Pd2CrIn [Fm-3m] by ML-r²SCAN => compressional wave velocity 4.41 km s⁻¹
Zn(NH3)2Se4 [P21] by ML-r2SCAN+rVV10 => V/N 14.6 Å^3/atom
monoclinic O24SY14 [Cm] by ML-r2SCAN shifted to the HSE06 gap => threshold energy for direct absorption of 10 per micrometer 6.39 eV
orthorhombic C7Nb8Pb4V3Zr [Cmcm] by ML-r²SCAN => intensity reflection coefficient at 650 nm 51.1 %